A fitted model's guesses for real and hypothetical materials:

[ML-r2SCAN] Ag3Sn on top of InGaAs2(001): areal energy density of the interface = 0.6 J/m^2
[ML-r2SCAN+rVV10 with HSE06 band edges] Ga2TeSe2 in I41md, Al on Se's site, in the growth that favours it most (remark: further charges may be stable): formation energy ΔE_f with the Fermi level at the center of the bandgap = 2.7 eV
[ML-r2SCAN] Sc2P in P-62m: direction-averaged coefficient of linear thermal expansion (CLTE) at 300 K = 11 10⁻⁶/K
[ML-r2SCAN] CuNaRbP in Pmmn: direction-averaged coefficient of linear thermal expansion (CLTE) at 300 K = 26 10⁻⁶/K